Machine-learning estimates, not calculations

crystal & space group & case & theory & remark & result \\
\hline
AlN & - & calcium–iron defect pair (Ca$_{Al}$–Fe$_{Al}$) & ML-estimated HSE06 & - & binding energy ((Ca$_{Al}$–Fe$_{Al}$)$^{2-}$ formed from Ca$_{Al}^{1-}$ + Fe$_{Al}^{1-}$, energy released on pairing) -0.43 eV \\
3C-SiC & - & nitrogen–tellurium defect pair (N$_{C}$–Te$_{C}$) & estimated HSE06 & - & binding energy ((N$_{C}$–Te$_{C}$)$^{1+}$ formed from N$_{C}^{1+}$ + Te$_{C}^{2+}$ + 2 e⁻, energy released on pairing) 0.01 eV \\
monoclinic HfO$_2$ & - & copper–lutetium defect pair (Cu$_{Hf}$–Lu$_{Hf}$) & ML-predicted HSE06 & - & binding energy ((Cu$_{Hf}$–Lu$_{Hf}$)$^{0}$ formed from Cu$_{Hf}^{1+}$ + Lu$_{Hf}^{1-}$, energy released on pairing) 0.94 eV \\
GaN & - & scandium–tellurium defect pair (Sc$_{Ga}$–Te$_{N}$) & ML-predicted HSE06 & shallow levels aren't counted & (2+/1+) CTL above the VBM 0.31 eV \\
ZrO2 & P21/c & Cr migration by the interstitial mechanism, monoclinic, charge +2 & surrogate r2SCAN & - & migration barrier 2.61 eV \\